Surrogate-model predictions.

Calculations on a neutral O vacancy in KFeMoO5 (Pnna) (O-rich) with ML-DFT (r2SCAN) yield a formation energy of 3.63 eV. Calculations on OsRu₆Al₅ (011) (#71) with an ML model of the study of adsorption in HSE06 (starting from r2SCAN's structures) yield an adsorption energy E_ads of H at the HSE06 level of -0.91 eV. With ML-DFT (r2SCAN), we obtain for Ca₇Sc₂O₁₀ (#2) a formation energy per atom of -3.37 eV/atom. Calculations on KAmS2 (R-3m) with ML-r2SCAN+rVV10 yield an estimated bandgap energy of 0.00 eV. Calculations on the (10-12) surface of LaScZn2Al2 (P-3m1) with ML-RPBE yield a ΔE_ads(OH) at the RPBE level of -1.68 eV. With ML-DFT (r2SCAN), we obtain for DyPd₂Co (#62) an elastic shear modulus of 43.2 GPa. Calculations on amorphous W₀.₆₃Ni₀.₂₁N₀.₁₆ with ML-DFT (r2SCAN) (remark: a learned potential made the glass) yield a density ρ of 15.97 g/cm^3. Calculations on TaPt₆Ag (101) (#123) with ML-DFT (r2SCAN) yield a work function of 4.94 eV.